Estimates for ideal, clean interfaces

Q: What does surrogate r2SCAN+rVV10 give for a ZrH2(112)/ferroelectric orthorhombic ZrO2(100) stack (remark: this method failed a lab check: work of separation)?
A: The work of separation is 1.6 J/m^2.